ML-r2SCAN+rVV10 predicts that triclinic SrVO3(OH) (P-1) has a predicted band gap Eg of 3.95 eV.
ML-r2SCAN predicts that TiAl/CdTe(001) has an interfacial energy σ of 0.58 J m⁻².
ML-r2SCAN+rVV10 gives I-42m Cu2CdSnS4(001) on I-42d CaGeN2(001) (remark: this method failed a lab check) a work of interfacial separation of 1.33 J m⁻².
ML-r2SCAN gives Ti35.9K3.1O36N25 glass (remark: a learned potential made the glass) a dielectric constant κ (static) of 33.3.
ML-r2SCAN predicts that Os in the Pd matrix (T = 550 K) has a ΔG_seg at grain boundaries of -0.19 eV.
ML-r2SCAN with HSE06's shift gives amorphous Mo oxynitride with 64% N (remark: a learned potential made the glass; this method failed a lab check) a predicted optical gap E_opt from Tauc extrapolation of 2.70 eV.
ML-r2SCAN+rVV10 gives monoclinic C14H12FNO2 (Pc) an effective mass of electrons of 6.7 m_e.
ML-r2SCAN gives hexagonal YMgSi (P-62m) a bulk resistivity at room temperature of 63 micro-ohm cm.
ML-r2SCAN with HSE06 band edges gives Bi at the Se position in rhombohedral Zn4SeS3 (R3m) (remark: further charges may be stable) an acceptor ionization energy (0/-1) of 1.30 eV.
ML-r2SCAN predicts that orthorhombic Cu2Si (Cmmm) has a predicted band gap Eg of 0.00 eV.
ML-r2SCAN gives trigonal AgGa(CrO4)2 (P-3) a predicted band gap Eg of 1.95 eV.
ML-r2SCAN gives orthorhombic NbPdGe (001) (Pnma) a work function Φ of 4.43 eV.
ML-r2SCAN+rVV10 with HSE06 band edges gives trigonal SiO2(01-11) with a SiO2(101) [P41212] overlayer, fit 3 a valence band offset Ev(film) − Ev(substrate) of 0.10 eV.
ML-r2SCAN+rVV10 gives a cubic Mg3P2(100)/chalcopyrite MgGeP2(001) stack (remark: this method failed a lab check) a work of interfacial separation of 1.69 J m⁻².
ML-r2SCAN predicts that orthorhombic Ca4TlN (010) (Cmcm) has a work function Φ of 2.82 eV.
ML-r2SCAN+rVV10 gives monoclinic K3SbS4·H2O (P21/c) a mh of 8.4 m_e.
ML-r2SCAN gives tetragonal TaYCd (101) (P4/nmm) a work function Φ of 3.44 eV.
ML-r2SCAN gives amorphous W67Hf33 oxide (remark: a learned potential made the glass) a dielectric constant κ (static) of 11.1.
ML-r2SCAN predicts that orthorhombic CoNiIn6 (130) (Pmn21) has a surface energy σ of 0.79 J m⁻².
ML-r2SCAN predicts that the (101) surface of Sb3Si4 (I4/mmm) has a surface energy σ of 0.43 J m⁻².
ML-HSE06 on a learned potential's paths gives migration of the Cd vacancy in rhombohedral Cd4SnO6 (R-3c) (ion charge: 2, path: the easiest) a migration barrier of 0.94 eV.
ML-HSE06 predicts that TiP2O7 (P212121) has a predicted band gap Eg of 4.54 eV.
ML-r2SCAN+rVV10 with HSE06 band edges predicts that I41/amd ZrSiO4(110) on Fd-3m C(111) has a valence band offset Ev(ZrSiO4) − Ev(C) of -2.73 eV.
an ML model of the study of a defect (r2SCAN, against HSE06's band edges) predicts that C at the N position in hexagonal AlN (P63mc) (remark: further charges may be stable) has an E_form (mid-gap Fermi level, growth conditions favoring the defect) of 1.36 eV.